Learned estimates of DFT results for known or invented materials:

AgHf on amorphous HfO2 with 4.5 O/nm² between them / ML-r2SCAN (remark: a learned potential made the glass) / unrelaxed work of adhesion 3.74 J/m2
crystalline InNiN2 on amorphous HfO2 with 4.5 O/nm² between them / ML-r2SCAN (remark: a learned potential made the glass) / unrelaxed work of adhesion 2.96 J/m2
crystalline AlTiN2 gate electrode on a-ZrO2 / ML-r2SCAN (remark: a learned potential made the glass) / unrelaxed work of adhesion 2.41 J/m2
YIr gate electrode on a-HfO2 / ML-r2SCAN (remark: a learned potential made the glass) / unrelaxed work of adhesion 3.23 J/m2
largely disordered Al3Pt gate electrode on a-HfO2 / ML-r2SCAN (remark: a learned potential made the glass) / unrelaxed work of adhesion 2.45 J/m2
Ti3Mn gate electrode on a-Al2O3 / ML-r2SCAN (remark: a learned potential made the glass) / unrelaxed work of adhesion 3.69 J/m2
Al3Pb gate electrode on a-ZrO2 / ML-r2SCAN (remark: a learned potential made the glass) / unrelaxed work of adhesion 1.54 J/m2
crystalline La3AlC4 gate electrode on a-SiO2 / ML-r2SCAN (remark: a learned potential made the glass) / unrelaxed work of adhesion 2.17 J/m2